Approximate values from a learned model (not first-principles results)

With ML-r²SCAN, we obtain for Ca3Ti8In6Ga2Rh4 (Cmmm, orthorhombic) a lowest plasmon excitation energy of 13.4 eV. With ML-r²SCAN, we obtain for Ga2TiRh3 (Immm) a reflectance at a wavelength of 633 nm of 50.2 %. With ML-r²SCAN, we obtain for Ru3C (Pnma, orthorhombic) a ΘD from the first moment of the phonon DOS of 495 K. With ML-r²SCAN, we obtain for Zr3RuZn2 (P4/mmm, tetragonal) a reflectance at a wavelength of 550 nm of 57.4 %. Calculations on Sc2V3Si4 (Pnma) with ML-r²SCAN yield a ρλ figure of merit along the worst transport axis of 53 ×10⁻¹⁶ Ω m². Calculations on Nb4MoP8Ru3 (C2/m, monoclinic) with ML-r²SCAN yield a reflectance at a wavelength of 633 nm of 51.6 %. With ML-r²SCAN, we obtain for Mg15ZnS16 (Im-3m, cubic) a mean phonon frequency of 224 cm-1. With ML-HSE, we obtain for V_{P} in ZnGe2P2 (P42mc, tetragonal) (remark: further charges may be stable) an acceptor level (−1/0) below Ec of 0.71 eV.